Crystal & Symmetry & System & Theory & Remark & Result \\
\hline
Fm-3m Li2S(111) on Fm-3m MgO(100) & - & - & ML-r2SCAN+rVV10 with HSE06 band edges & - & E$_v$(Li$_2$S) - E$_v$(MgO) 1.15 eV \\
Cmmm BiTi8O7(010) on Fm-3m NaCl(100), fit 2 & - & - & ML-r2SCAN+rVV10 with HSE06 band edges & this method failed a lab check & n-type Schottky barrier 1.81 eV \\
C$_{19}$H$_{15}$NO$_2$S & P-1 & - & ML-r2SCAN and PBEsol+U & - & optical permittivity ε$_{opt}$ 3.28 \\
Sn(100)/TiN(001) interface & - & - & ML-r2SCAN+rVV10 & this method failed a lab check & W$_{sep}$ 1.06 J/m2 \\
B3 Ge2 Li7 O12 & I-4 & oxygen-site vacancy (V$_{\mathrm{O}}$) & ML-HSE06 hybrid DFT & further charges may be stable & (+1/0) thermodynamic transition level above the valence band edge 2.84 eV \\
CrTi3V8O28 & R-3 & - & ML-r2SCAN meta-GGA & - & E$_{form}$ -2.65 eV atom⁻¹ \\
Ga3SbTe2O & Cm & (010) surface & ML-r2SCAN+rVV10 & - & valence band maximum below the vacuum level 5.19 eV \\
Pb2 Ra3 Se6(01-12) surface & R-3c & - & ML-r2SCAN meta-GGA & - & valence band maximum below the vacuum level 4.44 eV \\